{"compound": "K₆Sr₃Cr₂Te₂O₁₆", "space_group": "Cc, monoclinic", "method": "ML-r2SCAN", "bulk modulus [GPa]": 54}
{"compound": "lutetium hafnium selenide Lu₈Hf₃Se₁₈", "space_group": "Cm, monoclinic", "method": "ML-r2SCAN", "bulk modulus [GPa]": 35.7}